Estimates for ideal, clean interfaces

[estimated r²SCAN+rVV10] P6/mmm HfB2(11-20) on P63/mmc MoSe2(0001) (remark: this method failed a lab check: work of separation): work of separation = 0.82 J/m²
[estimated r²SCAN+rVV10] MgAg(100) (Pm-3m) on top of YOF(0001) (R-3m) (remark: this method failed a lab check: work of separation): work of separation = 0.77 J/m²
[estimated r²SCAN+rVV10] TiSi(001) (Pnma) on top of Ti3Se4(10-10) (P6_3/m): work of separation = 1.66 J/m²
[estimated r²SCAN+rVV10] Ti(10-10) (P6_3/mmc) on top of ZrAl3(001) (I4/mmm): work of separation = 3.98 J/m²
[estimated r²SCAN+rVV10] Fm-3m KH(110) on Pm-3m KZnF3(100): work of separation = 1.57 J/m²
[estimated r²SCAN+rVV10] Ir(110) (Fm-3m) on top of Li(110) (Im-3m): work of separation = 3.66 J/m²
[estimated r²SCAN+rVV10] NiGe(101) (Pnma) on top of CuAu3(110) (Pm-3m): work of separation = 2.54 J/m²
[estimated r²SCAN+rVV10] InTe(100) (Fm-3m) on top of CuI(110) (F-43m) (remark: this method failed a lab check: work of separation): work of separation = 0.33 J/m²
[estimated r²SCAN+rVV10] CuMnAs(100) (P4/nmm) on top of KCl(110) (Fm-3m) (remark: this method failed a lab check: work of separation): work of separation = 0.51 J/m²
[estimated r²SCAN+rVV10] F-43m NiMnSb(110) on Fddd Sc2Te3(001) (remark: this method failed a lab check: work of separation): work of separation = 1.4 J/m²
[estimated r²SCAN+rVV10] Ir(100) (Fm-3m) on top of TaNi2(001) (I4/mmm): work of separation = 5.56 J/m²
[estimated r²SCAN+rVV10] TiRu(111) (Pm-3m) on top of MgCu2(111) (Fd-3m): work of separation = 3.6 J/m²
[estimated r²SCAN+rVV10] TiSi2(001) (Fddd) on top of Ti9Se2(010) (Pbam): work of separation = 2.6 J/m²
[estimated r²SCAN+rVV10] rock salt-type ZrC(110)–Ir(001) interface (remark: this method has passed no lab check, and failed one on pairs that react): work of separation = 5.42 J/m²
[estimated r²SCAN+rVV10] PdGa(110) (P2_13) on top of LiPd(10-10) (P-6m2): work of separation = 3.13 J/m²
[estimated r²SCAN+rVV10] NbIr(101) (P4/mmm) on top of CdS(111)A (F-43m) (remark: this method failed a lab check: work of separation): work of separation = 1.74 J/m²
[estimated r²SCAN+rVV10] Ti2GaC(0001) (P6_3/mmc) on top of TaN(100) (Fm-3m): work of separation = 3.79 J/m²
[estimated r²SCAN+rVV10] YPt3(110) (Pm-3m) on top of NiS(11-20) (R3m): work of separation = 2.33 J/m²
[estimated r²SCAN+rVV10] CsPbCl3(100) (Pm-3m) on top of Sr4As2O(001) (I4/mmm): work of separation = 0.86 J/m²
[estimated r²SCAN+rVV10] Fe2P-type Pd2Si(11−21)–Ni(111) interface (remark: this method has passed no lab check, and failed one on pairs that react): work of separation = 3.61 J/m²
[estimated r²SCAN+rVV10] I41/amd LuPO4(100) on P-3m1 Sm2O2S(0001): work of separation = 1.33 J/m²
[estimated r²SCAN+rVV10] PtCoO2(0001) (R-3m) on top of ScSi(010) (Cmcm): work of separation = 5.12 J/m²
[estimated r²SCAN+rVV10] orthorhombic perovskite-type NaTaO3(010)–Na(110) interface (remark: this method failed a lab check: a work of adhesion's change between two substrates): work of separation = 0.72 J/m²
[estimated r²SCAN+rVV10] TaTe4(100) (P4/mcc) on top of CuInS2(110) (I-42d) (remark: this method failed a lab check: work of separation): work of separation = 0.38 J/m²